These calculated values have been blurred a little, so none is exact

[approximate HSE] monoclinic HfO2 [P21/c], In on Hf's site next to Sn on Hf's site (remark: the host may rearrange around In_Hf–Sn_Hf(+1); the host may rearrange around In_Hf(+1)): pairing energy for Fermi level at the host's own trapped hole's level (positive means attraction) = -0.05 eV
[approximate HSE] GaN, fluorine–silicon defect pair (F_i–Si_Ga) (remark: Si_Ga–F_i(+2) can rearrange into a lower defect; F_i can rearrange into a lower defect): pairing energy for Fermi level at the valence band maximum (positive means attraction) = -0.05 eV